None of the values below was calculated or measured; each is a machine-learned estimate of what the named method would yield. Some random noise has been added.

ML-estimated HSE06 pair binding energy for Mo at an interstitial site as a nearest neighbour of a single Ta interstitial in germanium (remark: all defects neutral): 1.5 eV.
Result for the nearest-neighbour pair of the Y-on-In substitution and H at a site normally held by P in zinc-blende InP, ML-estimated HSE06 level, defect binding energy (pair and separate parts all uncharged, positive means bound): about 1.02 eV.
As for SiGe, ordered as zinc blende (the real alloy is random) containing S occupying one Ge site and one As atom in place of a host Ge atom as nearest neighbours, the pair binding energy (energy of the isolated neutral defects minus that of the neutral pair) with ML-estimated HSE06 comes out at 0.44 eV.
Our ML-estimated HSE06 estimate of the neutral binding energy (referenced to the two isolated neutral defects, positive if pairing is favoured) for the 1NN complex of an extra Pd atom between lattice sites with a single S atom replacing As in zinc-blende GaAs is 0.39 eV.
For the P-on-Si substitution at the junction of Ni2B and Si(111) (remark: an idealized interface), the ML-estimated r2SCAN bulk-to-interface transfer energy (dopant energy at the best interface site minus that in the semiconductor) is -0.9 eV.
Density functional theory with ML-estimated HSE06 puts the binding energy (separated minus paired, all defects neutral) for Ta substituting for B next to an interstitial Au atom in zinc-blende BAs at about 4.10 eV.
For reference, the ML-estimated r2SCAN relaxed separation work for the Pt(111)-on-B-ended rhenium diboride-type ReB2(0001) interface carrying Cl impurities at 7.9e14 cm⁻² (remark: not checked against measurements) is 0.19 J/m².
The ML-estimated r2SCAN data give the relaxed work of separation for Cr(110) on A-type sesquioxide-type La2O3(0001) with 11.2 atoms of Cr per square nanometre between them (remark: not checked against measurements) as 2.22 J/m².
Going by ML-estimated r2SCAN, the interface segregation energy (referenced to the dopant inside the semiconductor, negative if the best interface site attracts it) for a single Zn atom replacing Ge sitting between the Y film and the Ge(001) surface (remark: an idealized interface) should be -1.61 eV.
